# Output of a DFT surrogate for real and hypothetical materials (not first-principles results)

crystal	space group	system	method	remark	defect formation energy at mid-gap [eV]
Rh2O3(II)-type Al2O3	-	substitutional vanadium impurity at the aluminum site, at the defect's most favorable μ limit	ML-r2SCAN with HSE06 band edges	further charges may be stable	0.92
SrSiO3	R-3m	Sr_i defect, at the defect's most favorable μ limit	ML-r2SCAN with HSE06 band edges	further charges may be stable	7.64
AlSb	P63mc	Te on Sb's site, in the growth that favours it most	ML-r2SCAN+rVV10 with HSE06 band edges	further charges may be stable	0.56
La2SiO5	C2/c	Sb on O's site, in the growth that favours it most	ML-r2SCAN with HSE06 band edges	further charges may be stable	2.97